| compound | symmetry | case | theory | remark | result |
|---|---|---|---|---|---|
| amorphous Ta75Ti19Si6 oxide | - | - | ML-r2SCAN with HSE06's shift | a learned potential made the glass; this method failed a lab check | estimated Tauc band gap 4.47 eV |
| Al7GaIrPd7 | No. 166 | - | ML-DFT-r2SCAN | - | shear modulus 48.9 GPa |
| CoFeSbSnTa2 | No. 160 | Co-on-Fe antisite | ML-r2SCAN+rVV10 with HSE06 band edges | further charges may be stable | acceptor ionization energy (1-/0) 0.90 eV |
| non-crystalline Si0.94Al0.06O1.01N0.64 | - | - | ML-r2SCAN+rVV10 | a learned potential made the glass | Young's modulus 141 GPa |
| film of TiO2(100) [P42/mnm] on Y2O3(110) | - | - | ML-r2SCAN+rVV10 | this method failed a lab check | ideal work of separation 1.22 J/m^2 |
| CsGaSb4 | Pnma | - | ML-r2SCAN+rVV10 | - | bulk elastic modulus 26.9 GPa |
| P in the Cu matrix (T = 550 K) | - | - | ML-DFT-r2SCAN | - | ΔG_seg (bulk → GB) -0.87 eV |
| CrMoNb2P | No. 25 | - | ML-DFT-r2SCAN | - | unscreened plasma frequency 3.37 eV |